Predictions of a model fitted to DFT for known or invented materials:

Calculations on Pt3Te4 on top of AlGaAs2(001) with ML-r²SCAN with HSE06 band edges (remark: this method failed a lab check) yield an n-type barrier height of 1.17 eV. Calculations on Fe3Ge on top of gallium nitride (000-1) with ML-r²SCAN with HSE06 band edges (remark: this method failed a lab check) yield an n-type barrier height of 0.99 eV.